CdSe(10-10) contacted by Ti2Pd was studied in ML-r²SCAN, where its energy per unit interface area equals -0.01 J m-2. Within ML-r²SCAN, Y5Zn13 (P2_1) is found to have a formation energy per atom of -0.39 eV/atom. Within ML-r2SCAN+rVV10, monolayer GaSe on Re(0001) is found to have a work of separation without relaxation of 1.00 J m-2. Within ML-r²SCAN, a neutral O vacancy in SrGd4O7 (C2/c) (O-rich) is found to have an energy of formation of 6.55 eV.